Estimated by a model fitted to DFT

Compound; Symmetry; System; Functional; Remark; Result
cubic zinc sulfide; -; pair made of a Ga-for-Zn substitution and vanadium in an interstitial position; estimated HSE06; shallow levels aren't counted; transition level above valence band (+1/0) 2.41 eV
4H-SiC; -; Zn_C-V_Si complex; ML-estimated HSE06; shallow levels aren't counted; transition level above valence band (0/-1) 1.66 eV
2H-MoS2; P63/mmc; O_S-Co_i pair; surrogate HSE06; shallow levels aren't counted; thermodynamic charge transition level (+1/0) from the valence band 1.18 eV
quartz (SiO2); P3221; Ga_Si substitutional defect next to interstitial Fe; ML-estimated HSE06; shallow levels aren't counted; energy of the 0/-1 transition above the valence band top 5.57 eV
bixbyite In2O3; -; W on In's site next to interstitial Ni; ML-predicted HSE06; shallow levels aren't counted; ε(+3/+2) − E_V 2.32 eV
baddeleyite (ZrO2); -; Be-on-Zr substitution adjacent to the Ge-on-Zr substitution; estimated HSE06; shallow levels aren't counted; +1/0 thermodynamic level (from VBM) 0.77 eV
β-Si3N4; -; nearest-neighbour pair of Li occupying one Si site and one Si atom in place of a host N atom; ML-HSE06; shallow levels aren't counted; transition level for 0/-1 relative to the VBM 3.32 eV
wurtzite GaN; -; substitutional W on the Ga sublattice next to interstitial H; ML-estimated HSE06; shallow levels aren't counted; +1/0 ionization level above the VBM 2.65 eV
bixbyite Y2O3; -; Zn_Y-N_i pair; ML-predicted HSE06; shallow levels aren't counted; transition level for +2/+1 relative to the VBM 1.18 eV
hexagonal La2O3; -; extra K atom between lattice sites and Re on the La sublattice on neighbouring sites; estimated HSE06; shallow levels aren't counted; ε(-1/-2) − E_V 4.75 eV
sphalerite ZnSe; -; N_Se substitution paired with silicon substituting for zinc; ML-estimated HSE06; shallow levels aren't counted; +1/-1 ionization level above the VBM 2.37 eV
zinc-blende InP; -; extra, interstitial C atom beside Be at an In site; ML-predicted HSE06; shallow levels aren't counted; location of ε(+1/0) above the valence band edge 0.98 eV
zinc-blende ZnTe; -; Al on Zn's site next to Sn on Zn's site; estimated HSE06; shallow levels aren't counted; +3/+1 thermodynamic level (from VBM) 0.64 eV
InGaZnO4; P2/m; Nb at a site normally held by In immediately neighbouring W on the In sublattice, an ordered alloy; ML-HSE06; shallow levels aren't counted; ε(+5/+4) referenced to the valence band edge 1.65 eV
HfZrO4; Pc; interstitial Cu directly beside the Sr-on-Hf substitution, an ordered alloy; estimated HSE06; shallow levels aren't counted; (+2/+1) level measured from the valence band maximum 0.75 eV
monoclinic HfO2; -; Nb substituting for Hf next to W substituting for Hf; ML-predicted HSE06; shallow levels aren't counted; transition level for 0/-1 relative to the VBM 4.49 eV